# Machine-learning estimates for known or invented materials (not first-principles results)

[ML-DFT-r2SCAN] triclinic BiAgCdMgF14 [#2] (remark: without LO-TO splitting): highest Γ-point phonon frequency = 635 cm^-1
[ML-DFT-r2SCAN] NaAc2NbO6 [P21/c] (remark: without LO-TO splitting): highest Γ-point phonon frequency = 714 cm^-1
[ML-r2SCAN+U] rhombohedral Sr2MnSc2O6 [#166] (remark: without LO-TO splitting): highest Γ-point phonon frequency = 672 cm^-1
[ML-DFT-r2SCAN] Y20Ni3Te15Pt2 [Cmmm] (remark: without LO-TO splitting): highest Γ-point phonon frequency = 213 cm^-1
[ML-DFT-r2SCAN] wadeite-type SnRb2Si3O9 (remark: without LO-TO splitting): highest Γ-point phonon frequency = 1153 cm^-1
[ML-r2SCAN+rVV10] monoclinic Mo8RuS15 [#8] (remark: without LO-TO splitting): highest Γ-point phonon frequency = 449 cm^-1
[ML-r2SCAN+U] triclinic K2Co(H2P2O7)2·2H2O [#2] (remark: without LO-TO splitting): highest Γ-point phonon frequency = 3480 cm^-1
[ML-DFT-r2SCAN] RbNaReH9 [Pnma] (remark: without LO-TO splitting): highest Γ-point phonon frequency = 2113 cm^-1
[ML-r2SCAN+rVV10] orthorhombic Sn2ZrF6 [#19] (remark: without LO-TO splitting): highest Γ-point phonon frequency = 526 cm^-1
[ML-r2SCAN+rVV10] orthorhombic TaC2O6 [#55] (remark: without LO-TO splitting): highest Γ-point phonon frequency = 1642 cm^-1
[ML-DFT-r2SCAN] cubic Mg2ClF3 [#198] (remark: without LO-TO splitting): highest Γ-point phonon frequency = 511 cm^-1
[ML-DFT-r2SCAN] tetragonal AgKTe [#139] (remark: without LO-TO splitting): highest Γ-point phonon frequency = 142 cm^-1
[ML-DFT-r2SCAN] orthorhombic CrY2O6 [#41] (remark: without LO-TO splitting): highest Γ-point phonon frequency = 967 cm^-1
[ML-DFT-r2SCAN] InAsO4 [I-4] (remark: without LO-TO splitting): highest Γ-point phonon frequency = 904 cm^-1
[ML-DFT-HSE06] monoclinic AuSnLiKS2 [#4] (remark: without LO-TO splitting): highest Γ-point phonon frequency = 397 cm^-1
[ML-DFT-r2SCAN] hexagonal GaPtMn [#194] (remark: without LO-TO splitting): highest Γ-point phonon frequency = 244 cm^-1
[ML-r2SCAN+rVV10] Lu2AsPS8 [P3m1] (remark: without LO-TO splitting): highest Γ-point phonon frequency = 545 cm^-1
[ML-r2SCAN+rVV10] hexagonal S3Ca3As4P2 [#189] (remark: without LO-TO splitting): highest Γ-point phonon frequency = 497 cm^-1
[ML-DFT-r2SCAN] orthorhombic AlCo3B4 [#38] (remark: without LO-TO splitting): highest Γ-point phonon frequency = 900 cm^-1
[ML-DFT-r2SCAN] hexagonal BaAs2O6 [#193] (remark: without LO-TO splitting): highest Γ-point phonon frequency = 754 cm^-1
[ML-DFT-HSE06] tetragonal Th3La2Se9 [#119] (remark: without LO-TO splitting): highest Γ-point phonon frequency = 205 cm^-1
[ML-r2SCAN+rVV10] C20H25NO4 [P1] (remark: without LO-TO splitting): highest Γ-point phonon frequency = 3163 cm^-1
[ML-r2SCANh] orthorhombic SnO (tin monoxide) [#19] (remark: without LO-TO splitting): highest Γ-point phonon frequency = 568 cm^-1
[ML-r2SCANh] trigonal Co5BiCa24O36 [#147] (remark: without LO-TO splitting): highest Γ-point phonon frequency = 645 cm^-1